compound, space group, theory, ideal solar cell efficiency for a 0.5 μm thick absorber with direct absorption only [%]
CsYS2, R-3m, ML-r2SCAN+rVV10 shifted to the HSE06 gap, 0
InZrTaN₄, C2/m, ML-r2SCAN shifted to the HSE06 gap, 16
BaCa2MgS4, Pccm, ML-r2SCAN+rVV10 shifted to the HSE06 gap, 1
RaEuBr₄, C2/c, ML-r2SCAN+rVV10 shifted to the HSE06 gap, 2
C10H10O2S2, P21, ML-r2SCAN shifted to the HSE06 gap, 0
Mg₂CdPoO₆, Fm3̄m, ML-r2SCAN shifted to the HSE06 gap + SOC, 16
LiGaTeS, Cc, ML-r2SCAN shifted to the HSE06 gap, 3
ScNbO₄, Pnc2, ML-r2SCAN shifted to the HSE06 gap, 0
Rb₄Bi₂O₅, Cm, ML-r2SCAN shifted to the HSE06 gap, 0
K2SrPu2O7, I4/mmm, ML-r2SCAN shifted to the HSE06 gap, 4
Fr₅Li₂Ag₃N₁₀O₃₀, Cm, ML-r2SCAN shifted to the HSE06 gap, 0
Zn2Hg2I3Br2Cl3, P-1, ML-r2SCAN+rVV10 shifted to the HSE06 gap, 3
KSr₂SbO₅, P6₃/mmc, ML-r2SCAN shifted to the HSE06 gap, 0
C₁₃H₁₀Cl₂N₂PdTe, P1̄, ML-r2SCAN+rVV10 shifted to the HSE06 gap, 11
PoTe₂Pb₃, I4₁/amd, ML-r2SCAN shifted to the HSE06 gap, 14
RbDySeS, C2/m, ML-r2SCAN+rVV10 shifted to the HSE06 gap, 1